These calculated values have been blurred a little, so none is exact.

Result for the (Si(Sc)–N(O)) defect complex in cubic Sc2O3, approximate DFT-r2SCAN level, lowest energy found at a separation of 4.17 Å relative to the nearest-neighbor pair (charge state 0): 0.77 eV.
Note that the approximate r2SCAN+rVV10 with HSE06 band edges valence-band edge of LaAlO3 above that of Te for rhombohedral LaAlO3 (11-20) grown on Te (10-10) is about -2.7 eV.
We report the approximate DFT-r2SCAN lowest site segregation energy ΔE_seg for copper containing dissolved titanium at 900 kelvin as -0.50 eV.
Property: energy barrier for three-dimensional migration; system: interstitial Ta diffusion in 3C-SiC (net charge +4, unpaired electrons: 1); approximate DFT-r2SCAN value: 2.09 eV.
The table lists the approximate r2SCAN+rVV10 with HSE06 band edges n-SBH for Ag (111) on a BeP2 (110) substrate (remark: this method failed a lab check: a barrier's change between two metals on one substrate) as 1.1 eV.
Q: What is the approximate r2SCAN+rVV10 unrelaxed work of adhesion for the Ti (10-10)–phosphorene monolayer interface (remark: the sheet didn't stay whole)? A: 6.40 J/m².
For Hg0.4375Cd0.5625Te/CdSe0.4375Te0.5625 on CdTe(001), the valence-band edge of Hg0.4375Cd0.5625Te above that of CdSe0.4375Te0.5625 expected from approximate HSE06 with spin–orbit coupling is 0.3 eV.
According to approximate DFT-HSE06, the binding energy Eb for neutral pair from neutral constituents (energy released on pairing) for Zn on Sn's site next to Zn on Sn's site in rutile SnO2 (P42/mnm) (remark: the host may rearrange around Zn_Sn–Zn_Sn(0)) equals 2.59 eV.
The approximate DFT-HSE06 value of the partitioning energy (bulk Ge minus bulk Si) for Ge on (111) Si with Al substitution for either Ge or Si at the interface (1.95 × 10¹⁴ atoms per square centimeter) is about -0.65 eV.
The table lists the approximate DFT-r2SCAN vacancy formation energy (Evf) for V(Ir)-mediated Ge(Ir) diffusion in Ir as 1.71 eV.
The valence-band edge of SrZn2P2 above that of RbTbS2 that approximate r2SCAN+rVV10 with HSE06 band edges assigns to SrZn2P2 (0001) grown on RbTbS2 (0001) (remark: 4f levels left out) is -0.4 eV.
Result for the (V(O)–V(Ge)) defect complex in alpha-quartz GeO2 (remark: the host may rearrange around v_Ge–v_O(0); v_Ge–v_O(0) may not be converged; v_Ge–v_O can rearrange into a lower defect; v_Ge can rearrange into a lower defect), approximate DFT-HSE06 level, binding energy Eb for neutral pair from neutral constituents (energy released on pairing): about 3.51 eV.
Evaluating the valence-band edge of ZnF2 above that of Pr2O3 for ZnF2 (100) grown on C-type Pr2O3 (110) (remark: 4f levels left out) with approximate r2SCAN+rVV10 with HSE06 band edges gives about -2.1 eV.
For a vertical Cu2WS4/antimonene heterostructure of monolayers (remark: this method failed a lab check: barrier for holes), the valence-band edge of antimonene above that of Cu2WS4 expected from approximate r2SCAN+rVV10 with HSE06 band edges is about 1.0 eV.
In this work, the binding energy Eb for neutral pair from neutral constituents (energy released on pairing) for F on O's site next to Si on In's site in bixbyite In2O3 (Ia-3) at the approximate DFT-HSE06 level is 0.18 eV.
What does approximate DFT-r2SCAN give for the upper bound on the 3D migration barrier of interstitial Pt diffusion in rhombohedral YOF (net charge 0)? 2.11 eV.
Approximate DFT-r2SCAN metastable (+1/+2) level relative to the valence band maximum for the (P(Si)–F(O)) defect complex in zircon (ZrSiO4): 3.99 eV.
